A fitted model's guesses for possibly hypothetical materials (not simulated directly).

## a-SiO₂ with a largely disordered AlHf overlayer
ML-r²SCAN results
remark: a learned potential made the glass; this method failed a lab check
Φm,eff: 3.76 eV

## a-ZrO₂ with a Zr₃W overlayer, interfacial oxygen 4.5 nm⁻²
ML-r²SCAN results
remark: a learned potential made the glass; this method failed a lab check
Φm,eff: 3.61 eV

## a-Al₂O₃ with a crystalline Au₃AlC₄ overlayer, interfacial oxygen 2 nm⁻²
ML-r²SCAN results
remark: a learned potential made the glass; this method failed a lab check
Φm,eff: 4.42 eV

## HfMg on amorphous ZrO2
ML-r²SCAN results
remark: a learned potential made the glass; this method failed a lab check
Φm,eff: 3.57 eV

## Ta3Ir on amorphous ZrO2
ML-r²SCAN results
remark: a learned potential made the glass; this method failed a lab check
Φm,eff: 3.95 eV

## a-Al₂O₃ with a crystalline La overlayer
ML-r²SCAN results
remark: a learned potential made the glass; this method failed a lab check
Φm,eff: 3.40 eV

## AlCd on amorphous HfO2 with 2 O/nm² between them
ML-r²SCAN results
remark: a learned potential made the glass; this method failed a lab check
Φm,eff: 3.61 eV

## a-HfSiO₄ with a crystalline TaZrC₂ overlayer, interfacial oxygen 4.5 nm⁻²
ML-r²SCAN results
remark: a learned potential made the glass; this method failed a lab check
Φm,eff: 3.93 eV

## crystalline Zr3Ir on amorphous Al2O3 with 4.5 O/nm² between them
ML-r²SCAN results
remark: a learned potential made the glass; this method failed a lab check
Φm,eff: 3.60 eV

## a-Al₂O₃ with a ScCa overlayer
ML-r²SCAN results
remark: a learned potential made the glass; this method failed a lab check
Φm,eff: 3.25 eV

## a-Al₂O₃ with an Ag₃Ba overlayer
ML-r²SCAN results
remark: a learned potential made the glass; this method failed a lab check
Φm,eff: 3.32 eV

## a-ZrO₂ with a largely disordered ZrTi overlayer
ML-r²SCAN results
remark: a learned potential made the glass; this method failed a lab check
Φm,eff: 3.62 eV

## a-HfO₂ with a crystalline PtTa overlayer
ML-r²SCAN results
remark: a learned potential made the glass; this method failed a lab check
Φm,eff: 4.20 eV

## a-HfO₂ with a Pt₃Pd overlayer
ML-r²SCAN results
remark: a learned potential made the glass; this method failed a lab check
Φm,eff: 5.08 eV

## a-HfO₂ with a Pt₃Nb overlayer
ML-r²SCAN results
remark: a learned potential made the glass; this method failed a lab check
Φm,eff: 4.59 eV

## a-HfO₂ with an Y₃Mo overlayer
ML-r²SCAN results
remark: a learned potential made the glass; this method failed a lab check
Φm,eff: 3.28 eV